Surrogate-model predictions for materials that may not exist (not calculations):

amorphous SiO<sub>2</sub> with a largely disordered Au<sub>3</sub>Cr metal gate by ML-r2SCAN (remark: a learned potential made the glass; this method failed a lab check) -> EWF 4.57 eV
non-crystalline Si<sub>22.9</sub>Al<sub>8.8</sub>La<sub>6.5</sub>O<sub>48.2</sub>N<sub>13.6</sub> by ML-r2SCAN (remark: a learned potential made the glass) -> predicted E<sub>g</sub> including tail states 3.44 eV
amorphous As5S49Pb37Se9 by ML-r2SCAN+rVV10 (remark: a learned potential made the glass) -> Young's modulus (Y) 22.2 GPa
orthorhombic Ho<sub>2</sub>IrTe in Pnma by ML-r2SCAN+rVV10 -> enthalpy of formation -1.22 eV per atom